| Compound | Symmetry | System | Theory | Remark | Result |
|---|---|---|---|---|---|
| hexagonal Os (10-11)/monoclinic La2Si2O7 (011) | - | - | ML-r²SCAN+rVV10 with HSE06 band edges | this method failed a lab check | electron barrier 3.8 eV |
| Na5Mn3V5Cd2O20(10-11) surface | R3m | - | ML-r²SCAN+U+rVV10 | - | ionization energy 4.6 eV |
| YTaO4 (−111) (M′-fergusonite structure) covered by Ru (0001) | - | - | ML-r²SCAN+rVV10 | this method failed a lab check | work of separation 1.3 J/m² |
| CaIn2PuO8 | Cmmm | at 300 K | ML-r²SCAN+U | - | isotopically pure lattice thermal conductivity 7 W/(m K) |
| CuS2 on CdS(10-10) | - | - | ML-r²SCAN with HSE06 band edges | this method failed a lab check | electron barrier 0.6 eV |
| Ba12Al2Zn5Fe3 | Cm | - | ML-r2SCAN | - | plasma frequency 1.2 eV |
| amorphous SiO2–TiO2–MgO (44 mol% SiO2, 42 mol% TiO2, 14 mol% MgO) | - | - | an ML model of a learned potential | - | density 3.0 g/cm³ |
| Ca-terminated CaTiO3 (010) (orthorhombic perovskite structure) covered by Cu (001) | - | - | ML-r²SCAN+rVV10 with HSE06 band edges | - | electron barrier 1.0 eV |
| 1L WSe2 contacted by Y (10-10) | - | - | ML-r²SCAN+rVV10 | - | unrelaxed work of separation 1.9 J/m² |
| Hf3NbV2B12 | P6/mmm | - | ML-r2SCAN | - | predicted band gap 0.0 eV |
| C25H35NO4 | P1 | - | ML-HSE06 | - | predicted band gap 4.7 eV |
| BeIn2SnO6 | R3 | - | ML-r²SCAN, averaged at 300 K, over all directions | - | mean hole mass 4 mₑ |
| Zn2OCl3 | Imma | - | ML-HSE06 | - | predicted band gap 3.3 eV |
| amorphous Si67C33 (ρ = 2.719 g/cm³) | - | - | ML-r²SCAN+rVV10 | a learned potential made the glass | Young's modulus 208 GPa |
| In0.0625Ga0.9375As/Si0.875Ge0.125 on Si0.25Ge0.75(110) | - | - | ML-HSE06 + SOC | this method failed a lab check | electron barrier from the first layer into the second -0.3 eV |
| amorphous SiO2–La2O3–MgO (60.7 mol% SiO2, 19 mol% La2O3, 20.2 mol% MgO) | - | - | an ML model of a learned potential | - | density 4.0 g/cm³ |